Approximate values from a learned model for real and hypothetical materials (not calculations):

With ML-r2SCAN+rVV10, we obtain for amorphous Hf82Mo10Si8 oxide (remark: a learned potential made the glass) a Young modulus of 129 GPa.